Estimated by a model fitted to DFT

Crystal; Symmetry; System; Theory; Remark; Result
HfO2; Pca21; interstitially diffusing Fe, q = 0, polar orthorhombic; ML-predicted HSE06; -; rate-limiting migration barrier 1.54 eV
HfSiO4; -; mobile interstitial C in the 0 charge state, zircon-type; surrogate HSE06; -; kinetic barrier to long-range diffusion 1.74 eV
wurtzite GaN; P63mc; C_Ga-Ga_i pair; ML-estimated HSE06; shallow levels aren't counted; +4/+2 thermodynamic level (from VBM) 0.95 eV
4H-SiC; P63mc; S_Si substitutional defect with one Ge atom in place of a host C atom as its nearest neighbour; estimated HSE06; shallow levels aren't counted; ε(+1/0) referenced to the valence band edge 2.25 eV